Q: What does ML-DFT (r2SCAN) give for PaO2F (space group Cc) (at a temperature of 300 K)?
A: The isotopically pure lattice thermal conductivity is 3.5 W/(m K).

Task: estimate the ML-DFT (r2SCAN) result for dilithium telluride (space group Fm-3m) (at a temperature of 300 K).
Answer: isotopically pure lattice thermal conductivity 9.3 W/(m K)

Q: What does ML-DFT (r2SCAN) give for Ba2MgMoPdO8 (space group P2_1/c)?
A: The mean lattice thermal conductivity with one isotope of each element at 300 K by the Boltzmann equation in r2SCAN is 2.56 W/(m K).

Q: What does ML-DFT (r2SCAN) give for Ra3Lu2Cu2HfO10 (space group C2/m) (at 300 K)?
A: The isotopically pure lattice thermal conductivity is 3.3 W/(m K).

Task: estimate the ML-DFT (r2SCAN) result for LiBaIrF6 (space group F-43m).
Answer: mean lattice thermal conductivity with one isotope of each element at 300 K by the Boltzmann equation in r2SCAN 1.33 W/(m K)

Q: What does ML-r2SCAN+U give for GaN2O5 (space group C2/c) (at 300 K)?
A: The isotopically pure lattice thermal conductivity is 2.28 W/(m K).

Q: What does ML-DFT (r2SCAN) give for Bi2GeSe5 (space group Pnma) (at a temperature of 300 K)?
A: The isotopically pure lattice thermal conductivity is 0.66 W/(m K).

Q: What does ML-DFT (r2SCAN) give for Sr2Y2Se5 (space group P-1) (at a temperature of 300 K)?
A: The isotopically pure lattice thermal conductivity is 2.86 W/(m K).

Q: What does ML-DFT (r2SCAN) give for Ba4AlVO8 (space group Pc) (temperature: 300)?
A: The mean lattice thermal conductivity with one isotope of each element at 300 K by the Boltzmann equation in r2SCAN is 0.87 W/(m K).

Task: estimate the ML-DFT (r2SCAN) result for ScAlTiO5 (space group P4/nmm) (at a temperature of 300 K).
Answer: isotopically pure lattice thermal conductivity 8.0 W/(m K)

Task: estimate the ML-r2SCAN+U result for CoPa2SnO8 (space group Cmmm) (at 300 K).
Answer: isotopically pure lattice thermal conductivity 6.2 W/(m K)

Q: What does ML-r2SCAN+rVV10 give for ordered Cs0.5Rb0.5CdCl3 (space group Pnma) (at a temperature of 300 K)?
A: The isotopically pure lattice thermal conductivity is 0.62 W/(m K).

Task: estimate the ML-r2SCAN+U result for Li4Ca(O2)3 (space group P-6c2) (at a temperature of 300 K).
Answer: isotopically pure lattice thermal conductivity 3.7 W/(m K)

Q: What does ML-DFT (r2SCAN) give for CdAl2Sc2O7 (space group R-3) (temperature: 300)?
A: The mean lattice thermal conductivity with one isotope of each element at 300 K by the Boltzmann equation in r2SCAN is 8.7 W/(m K).

Task: estimate the ML-r2SCAN+rVV10 result for Y2HfGeTe6 (space group C222_1).
Answer: mean lattice thermal conductivity with one isotope of each element at 300 K by the Boltzmann equation in r2SCAN 1.01 W/(m K)

Task: estimate the ML-r2SCAN+rVV10 result for In4GeSe4 (space group Pa-3).
Answer: mean lattice thermal conductivity with one isotope of each element at 300 K by the Boltzmann equation in r2SCAN 3.07 W/(m K)